A fitted model's guesses for possibly hypothetical materials (not first-principles results):

We ran ML-r²SCAN+rVV10 with HSE06 band edges on monoclinic LaNbO$_{4}$(010) contacted by cubic BaNbO$_{3}$(100) (remark: this method failed a lab check) and found that its barrier height Φ$_{Bn}$ is 0.45 eV.
When cubic BP(110) contacted by cubic Ir(100), coincidence cell 2 is calculated with ML-r²SCAN+rVV10 with HSE06 band edges (remark: this method failed a lab check), the barrier height Φ$_{Bn}$ is 1.30 eV.
When rhombohedral NaRhO$_{2}$(10-14) contacted by orthorhombic perovskite SrNbO$_{3}$(010) is calculated with ML-r²SCAN+rVV10 with HSE06 band edges (remark: this method failed a lab check), the barrier height Φ$_{Bn}$ is 1.24 eV.
When Fm-3m NbN(100) on Cmcm Ca3VN3(100) is calculated with ML-r²SCAN+rVV10 with HSE06 band edges (remark: this method failed a lab check), the barrier height Φ$_{Bn}$ is 1.03 eV.
We ran ML-r²SCAN+rVV10 with HSE06 band edges on Fm-3m Ir(100) on Cmc21 Cs2Se3(010) (remark: this method failed a lab check) and found that its barrier height Φ$_{Bn}$ is 0.42 eV.
When cubic perovskite KMgH$_{3}$(100) contacted by monoclinic TaS$_{3}$(10-2) is calculated with ML-r²SCAN+rVV10 with HSE06 band edges (remark: this method failed a lab check), the barrier height Φ$_{Bn}$ is 3.03 eV.
When cubic SrS(100) contacted by trigonal Sc$_{2}$C(0001) is calculated with ML-r²SCAN+rVV10 with HSE06 band edges (remark: this method failed a lab check), the barrier height Φ$_{Bn}$ is 0.06 eV.
We ran ML-r²SCAN+rVV10 with HSE06 band edges on rhombohedral CsICl$_{2}$(01-12) contacted by monoclinic Pd$_{7}$Se$_{2}$(001) (remark: this method failed a lab check) and found that its barrier height Φ$_{Bn}$ is 1.59 eV.
We ran ML-r²SCAN+rVV10 with HSE06 band edges on cubic MnS(100) contacted by Fe2P-type Pd$_{2}$Si(10-10) (remark: this method failed a lab check) and found that its barrier height Φ$_{Bn}$ is 1.56 eV.
When monoclinic In$_{6}$S$_{7}$(001) contacted by face-centered cubic Pt(100) is calculated with ML-r²SCAN+rVV10 with HSE06 band edges (remark: this method failed a lab check), the barrier height Φ$_{Bn}$ is 0.22 eV.
We ran ML-r²SCAN+rVV10 with HSE06 band edges on P63/mmc Sr(0001) on P-3m1 SnSe2(0001) (remark: this method failed a lab check) and found that its barrier height Φ$_{Bn}$ is 0.08 eV.
When orthorhombic OsP$_{2}$(001) contacted by C49 ZrSi$_{2}$(001) is calculated with ML-r²SCAN+rVV10 with HSE06 band edges (remark: this method failed a lab check), the barrier height Φ$_{Bn}$ is 0.62 eV.
We ran ML-r²SCAN+rVV10 with HSE06 band edges on α-CaF$_{2}$(110) contacted by rhombohedral Ni$_{3}$Se$_{2}$(10-11) (remark: this method failed a lab check) and found that its barrier height Φ$_{Bn}$ is 4.42 eV.
We ran ML-r²SCAN+rVV10 with HSE06 band edges on Fm-3m Pb(111) on I222 Ag2BaSnS4(100) (remark: this method failed a lab check) and found that its barrier height Φ$_{Bn}$ is 0.60 eV.
We ran ML-r²SCAN+rVV10 with HSE06 band edges on layered LiNbO$_{2}$(0001) contacted by hexagonal YCu$_{5}$(10-10) (remark: this method failed a lab check) and found that its barrier height Φ$_{Bn}$ is 1.50 eV.
We ran ML-r²SCAN+rVV10 with HSE06 band edges on β-TeO$_{3}$(01-12) contacted by trigonal TiTe$_{2}$(0001), coincidence cell 4 (remark: this method failed a lab check) and found that its barrier height Φ$_{Bn}$ is 0.03 eV.